Estimates from a network trained on simulations for real and hypothetical materials (not calculations).

cubic CsO$_3$Pa (Pm-3m, cubic) was studied in ML-r2SCAN, averaged at 300 K, over all directions, where its direction-averaged hole mass equals 1.06 m₀. MgMo2O7 (P21) was studied in ML-DFT (r2SCAN), where its m$_h$* equals 16.7 m₀. Cu6HfO8 (Fm-3m) was studied in ML-r2SCAN+U, where its m$_h$* equals 1.68 m₀. trigonal AsCsO$_8$V$_2$ (P-3, trigonal) was studied in ML-DFT (r2SCAN), where its m$_h$* equals 5.9 m₀. Within ML-r2SCAN+rVV10, YBr3 (C2/m) is found to have a m$_h$* of 1.64 m₀. triclinic BaCa$_4$S$_2$Sb$_2$ (P-1, triclinic) was studied in ML-r2SCAN+rVV10, where its m$_h$* equals 0.75 m₀. Within ML-r2SCAN+rVV10, rhombohedral ErRbS$_2$ (R-3m, rhombohedral) is found to have a m$_h$* of 0.86 m₀. Within ML-r2SCAN+U, monoclinic CrMgO$_9$P$_2$Pu (P2$_1$/c, monoclinic) is found to have a m$_h$* of 25.0 m₀. Within ML-DFT (r2SCAN), orthorhombic Bi$_2$O$_6$Te (Pnnm, orthorhombic) is found to have a m$_h$* of 2.66 m₀. monoclinic Rb$_4$Te$_5$Zn (C2/c, monoclinic) was studied in ML-r2SCAN+rVV10, where its m$_h$* equals 1.97 m₀. triclinic C$_{12}$H$_{10}$Cl$_2$N$_2$O$_2$ (P-1, triclinic) was studied in ML-r2SCAN+rVV10, where its m$_h$* equals 6.3 m₀. Sb4SeS5 (Pmn21) was studied in ML-r2SCAN+rVV10, where its m$_h$* equals 1.00 m₀. LuLa2O4I (P4/mmm) was studied in ML-DFT (r2SCAN), where its m$_h$* equals 1.17 m₀. Within ML-DFT (r2SCAN), MnV2Cu3Cl6F12 (C2/c) is found to have a m$_h$* of 6.4 m₀. monoclinic Cl$_3$GaGe (Pm, monoclinic) was studied in ML-r2SCAN+rVV10, where its m$_h$* equals 1.04 m₀. monoclinic K$_3$Se$_6$V$_2$Zr (C2/m, monoclinic) was studied in ML-DFT (r2SCAN), where its m$_h$* equals 3.8 m₀.